Crystal	Space group	Case	Method	Remark	Result
Fe₃AlB	R3̄m	(101̄1) facet	ML-RPBE	-	RPBE adsorption energy of N -0.7 eV
Hf₃Be₄Zn₈Pb₃S₂₁	Cmce	-	ML-DFT (r2SCAN)	-	shear modulus 34 GPa
Li₂PbNpO₆	R3	-	ML-DFT (r2SCAN)	-	static εr 19
Mn₃Rh₃Se₈	R3̄m	-	ML-hybrid DFT (HSE06)	-	predicted bandgap 0.0 eV
film of silver(111) (Fm3̄m) on In₄Sn₃O₁₂(001) (P1̄)	-	-	ML-r²SCAN+rVV10 with HSE06 band edges	this method failed a lab check	φBn -0.1 eV
LiFeNiGeO5	Cc	-	ML-r²SCAN+U	-	shear modulus 78 GPa
Tl₃Ce₃PaS₈	R3̄m	temperature: 300	ML-r²SCAN+rVV10	-	isotopically pure average lattice thermal conductivity at 300 K (r2SCAN, BTE) 1.1 W/(m·K)
MgSn₆Ga₁₂	R3̄	-	ML-DFT (r2SCAN)	-	ħω_p 4.6 eV
MgPtRh	F4̄3m	(331) facet	ML-r²SCAN+rVV10	-	specific surface energy 1.9 J m⁻²
CdBaO₂	Pmc2₁	(010) facet	ML-DFT (r2SCAN)	-	ionisation energy 4.5 eV
ScPtIn	P6₃/mmc	-	ML-DFT (r2SCAN)	without LO-TO splitting	highest-frequency Γ mode without LO–TO splitting 230 cm-1
B₅As₃S₃	Cc	-	ML-r²SCAN and r²SCAN+rVV10	-	static εr 8
SrHf₀.₂₅Ti₀.₇₅O₃/sodium tantalate interface, (001) orientation, at the in-plane lattice constant of BaTiO₃	-	-	an ML model of a dielectric-dependent hybrid with spin–orbit coupling	this method failed a lab check	valence band offset of SrHf₀.₂₅Ti₀.₇₅O₃ with respect to NaTaO₃ 0.2 eV
Ti₈Al₇Mo₃₁C₁₈	Pmmm	(100) facet	ML-DFT (r2SCAN)	-	specific surface energy 2.3 J m⁻²
film of zirconium dodecaboride (111) (Fm3̄m) on platinum diphosphide (110) (Pa3̄)	-	-	ML-r²SCAN+rVV10 with HSE06 band edges	this method failed a lab check	φBn 0.9 eV
amorphous Hf53Ta31Y16 oxide	-	-	ML-r²SCAN with HSE06's shift	a learned potential made the glass; this method failed a lab check	predicted band gap energy by the Tauc method 5.0 eV